These calculated values have been blurred a little, so none is exact

Within approximate hybrid DFT (HSE06), the vacancy–carbon complex (Va_{O}–C_{O}) in beta-Ga2O3 (remark: C_O–v_O(+6) may not be converged; the host may rearrange around C_O–v_O(+4); the host may rearrange around C_O–v_O(+6)) is found to have a (6+/4+) defect level above the top of the valence band of 1.56 eV.

Within approximate hybrid DFT (HSE06), the zirconium–yttrium complex (Zr_{Hf}–Y_{Hf}) in m-HfO2 is found to have a pairing energy ((Y_{Hf}–Zr_{Hf})⁰ formed from Y_{Hf}⁰ + Zr_{Hf}⁰, > 0 is attractive) of -0.16 eV.

Within approximate hybrid DFT (HSE06), the vacancy–fluorine complex (Va_{Ge}–F_{O}) in tetragonal GeO2 (remark: the host may rearrange around F_O–v_Ge(0); F_O–v_Ge can rearrange into a lower defect; v_Ge(0) can rearrange into a lower defect; the host may rearrange around v_Ge(0); v_Ge can rearrange into a lower defect) is found to have a pairing energy (neutral pair from neutral constituents, > 0 is attractive) of 3.62 eV.

Within approximate hybrid DFT (HSE06), the fluorine–arsenic complex (F_{i}–As_{Si}) in 4H-SiC is found to have a pairing energy (EF = Ev + Eg/2, > 0 is attractive) of 0.22 eV.

Within approximate hybrid DFT (HSE06), Ge on Si's site next to interstitial F in alpha-quartz SiO2 (P3221) (remark: Ge_Si–F_i can rearrange into a lower defect; F_i can rearrange into a lower defect) is found to have a pairing energy (EF = Ev + Eg/2, > 0 is attractive) of 0.07 eV.

C on O's site next to N on O's site in monoclinic ZrO2 (P21/c) was studied in approximate hybrid DFT (HSE06) (remark: a level of C_O–N_O may be missing), where its (5+/3+) defect level below the bottom of the conduction band equals 2.92 eV.

The germanium–calcium complex (Ge_{Al}–Ca_{Al}) in α-Al2O3 was studied in approximate hybrid DFT (HSE06), where its pairing energy ((Ca_{Al}–Ge_{Al})²⁺ formed from Ca_{Al}¹⁺ + Ge_{Al}¹⁺, > 0 is attractive) equals 0.41 eV.

Within approximate hybrid DFT (HSE06), the zinc–germanium complex (Zn_{Al}–Ge_{Al}) in AlN is found to have a pairing energy (p-type limit, EF = Ev, > 0 is attractive) of -0.04 eV.

The silicon–phosphorus complex (Si_{i}–P_{Si}) in Si was studied in approximate hybrid DFT (HSE06) (remark: P_Si–Si_i(+1) has rearranged away from the named sites; P_Si–Si_i(0) has rearranged away from the named sites), where its (1+/0) defect level above the top of the valence band equals 0.74 eV.

Within approximate hybrid DFT (HSE06), the vacancy–tungsten complex (Va_{O}–W_{Hf}) in monoclinic ordered Hf0.5Zr0.5O2 (No. 7) (chemically ordered alloy) (remark: some electrons of W_Hf–v_O(-3) may be the host's own; some electrons of W_Hf(-3) may be the host's own) is found to have a pairing energy ((W_{Hf}–Va_{O})³⁻ formed from W_{Hf}³⁻ + Va_{O}⁰, > 0 is attractive) of 1.57 eV.

Within approximate hybrid DFT (HSE06), the hafnium–aluminum complex (Hf_{Y}–Al_{Y}) in C-type Y2O3 is found to have a (2+/1+) defect level above the top of the valence band of 0.75 eV.

Within approximate hybrid DFT (HSE06), Mg on Zn's site next to Zn on Ga's site in InGaZnO4 (P2/m) (an ordered alloy) is found to have a pairing energy (p-type limit, EF = Ev, > 0 is attractive) of 0.12 eV.